Estimates for ideal, clean interfaces

Q: What does ML-estimated r2SCAN+rVV10 give for zirconium ditelluride (0001) covered by thorium mononitride (111)?
A: The work of separation is 1.5 J/m².

Q: What does ML-estimated r2SCAN+rVV10 give for lanthanum monosulfide (100) covered by ditantalum silicide (101)?
A: The work of separation is 2.16 J/m².

Task: estimate the ML-estimated r2SCAN+rVV10 result for Cmcm TiSi2(001) on P63/mmc PdTe(10-10).
Answer: work of separation 1.75 J/m²

Q: What does ML-estimated r2SCAN+rVV10 give for zirconium trialuminide (001) covered by lithium(100)?
A: The work of separation is 1.97 J/m².

Q: What does ML-estimated r2SCAN+rVV10 give for tin dioxide (110) covered by tantalum disilicide (10-10) (remark: this method failed a lab check: work of separation)?
A: The work of separation is 2.48 J/m².

Q: What does ML-estimated r2SCAN+rVV10 give for calcium sulfate (001) covered by molybdenum disilicide (101) (remark: this method failed a lab check: work of separation)?
A: The work of separation is 0.45 J/m².

Q: What does ML-estimated r2SCAN+rVV10 give for CaMg$_{2}$As$_{2}$(0001) covered by trigonal lanthanum oxide (01-11)?
A: The work of separation is 1.13 J/m².

Q: What does ML-estimated r2SCAN+rVV10 give for nickel monoaluminide (110) bonded to CuAl2-type dinickel boride (101) (remark: this method has passed no lab check, and failed one on pairs that react)?
A: The work of separation is 3.98 J/m².

Task: estimate the ML-estimated r2SCAN+rVV10 result for ScPt$_{3}$(110) covered by Zr$_{5}$Te$_{6}$(10-11).
Answer: work of separation 2.52 J/m²

Task: estimate the ML-estimated r2SCAN+rVV10 result for C2/m Pt3Si(10-1) on P63/mcm Zr5Ge3(10-10).
Answer: work of separation 4.67 J/m²

Q: What does ML-estimated r2SCAN+rVV10 give for HfMo$_{2}$(111) covered by Nb$_{4}$O$_{5}$(100)?
A: The work of separation is 4.19 J/m².

Q: What does ML-estimated r2SCAN+rVV10 give for potassium azide (112) covered by KErTe$_{2}$(10-11)?
A: The work of separation is 0.29 J/m².